# Predictions of a model fitted to DFT for real and hypothetical materials

* Si0.84375Ge0.15625–Si0.6875Ge0.28125Sn0.03125 heterointerface grown on Si0.75Ge0.25(001): ML-HSE06 with spin–orbit coupling (remark: this method failed a lab check) hole barrier from the first layer into the second -0.20 eV
* WGe2 in I4/mmm, tetragonal, migration of the germanium vacancy, path: the easiest: ML-r2SCAN on a learned potential's paths migration barrier 0.55 eV
* BePtBr6 in P-1, triclinic: ML-r2SCAN mean lattice thermal conductivity with one isotope of each element at 300 K by the Boltzmann equation in r2SCAN 1.12 W/(m K)
* Li3NbInCu3O7(-131) slab in P-1, triclinic: ML-r2SCAN ionization potential 4.45 eV
* Ba3NdRu2O9 in P63/mmc, Ba and Nd on each other's sites, charge: 0: ML-r2SCAN energy to exchange two nearby atoms 2.49 eV
* Mg4Co3Ga in P4/mbm, tetragonal: ML-r2SCAN estimated band gap 0.00 eV
* amorphous Y48Al39Si7La6 oxide: an ML model of a learned potential density 4.31 g/cm³
* Zn2Cd7Bi2I6Br6 in Fdd2, orthorhombic: ML-r2SCAN+rVV10 formation energy -0.63 eV per atom